Approximate values from a learned model for possibly hypothetical materials.

Formula, Method, Remark, Valence band discontinuity ΔE_v (positive if higher in the first layer) [eV]
GaSb/In0.4375Al0.5625Sb on GaSb(110), ML-HSE06 + SOC, this method failed a lab check, 0.07
In0.25Ga0.75As0.125P0.875/Al0.5In0.5As heterojunction on GaAs(001), ML-HSE06 + SOC, this method failed a lab check, -0.23
Zn0.625Cd0.375Se/In0.25Ga0.75Sb heterojunction on AlSb(001), ML-HSE06 + SOC, this method failed a lab check, -1.26
InP/Al0.125Ga0.875As0.5625Sb0.4375 heterojunction on InP(001), ML-HSE06 + SOC, this method failed a lab check, -0.74
In0.375Ga0.625As/Cd0.0625Mg0.9375Se on Zn0.5625Cd0.4375Se(110), ML-HSE06 + SOC, this method failed a lab check, 1.78
In0.9375Ga0.0625As/InAs0.25Sb0.75 heterojunction on InP(001), ML-HSE06 + SOC, this method failed a lab check, -0.84
In0.9375Ga0.0625As/In0.0625Ga0.9375Sb on In0.625Ga0.375P(001), ML-HSE06 + SOC, this method failed a lab check, -0.80
In0.75Ga0.25As/Al0.875Ga0.125P0.875Sb0.125 heterojunction on GaP(110), ML-HSE06 + SOC, this method failed a lab check, 0.99
Si0.28125Ge0.71875/Si0.96875Sn0.03125 on Si0.25Ge0.75(001), ML-HSE06 + SOC, this method failed a lab check, 0.33
In0.25Ga0.75Sb/InAs heterojunction on GaSb(001), ML-HSE06 + SOC, this method failed a lab check, 0.67
In0.5Ga0.5As/In0.8125Al0.1875As heterojunction on InP(001), ML-HSE06 + SOC, this method failed a lab check, 0.02
Zn0.4375Mg0.5625S0.6875Te0.3125/Al0.125Ga0.875P heterojunction on GaAs0.0625P0.9375(001), ML-HSE06 + SOC, this method failed a lab check, 0.02
Si0.125Ge0.875/Si0.875Ge0.125 heterojunction on Ge0.9375Sn0.0625(001), ML-HSE06 + SOC, this method failed a lab check, 0.35
In0.125Al0.125Ga0.75As/GaAs0.75P0.25 heterojunction on GaAs(001), ML-HSE06 + SOC, this method failed a lab check, 0.06
In0.1875Al0.5Ga0.3125As0.4375Sb0.5625/Zn0.625Cd0.375Se on AlSb(001), ML-HSE06 + SOC, this method failed a lab check, 0.88
Al0.9375Ga0.0625P/GaAs0.125P0.625Sb0.25 heterojunction on In0.25Ga0.75P(110), ML-HSE06 + SOC, this method failed a lab check, -1.21
GaAs/HgSe heterojunction on GaAs(110), ML-HSE06 + SOC, this method failed a lab check, -0.21
In0.875Al0.125As/In0.8125Al0.1875As on In0.1875Al0.8125Sb(001), ML-HSE06 + SOC, this method failed a lab check, 0.01
In0.9375Al0.0625P/In0.1875Ga0.8125As0.25P0.75 heterojunction on GaAs(001), ML-HSE06 + SOC, this method failed a lab check, -0.07
Hg0.6875Zn0.1875Cd0.125Te/Hg0.375Cd0.625S0.3125Te0.6875 heterojunction on CdSe0.25Te0.75(001), ML-HSE06 + SOC, this method failed a lab check, 0.27
Cd0.0625Mg0.9375Se0.75Te0.25/InAs0.375P0.625 heterojunction on GaSb(001), ML-HSE06 + SOC, this method failed a lab check, -0.98
Hg0.375Mg0.625Te/Cd0.6875Mg0.3125Te heterojunction on CdTe(001), ML-HSE06 + SOC, this method failed a lab check, 0.02
In0.125Ga0.875As0.9375P0.0625/AlAs0.9375P0.0625 heterojunction on Si0.59Ge0.41(001), ML-HSE06 + SOC, this method failed a lab check, 0.65
In0.3125Ga0.6875As/GaAs0.75Sb0.25 heterojunction on InAs(001), ML-HSE06 + SOC, this method failed a lab check, -0.19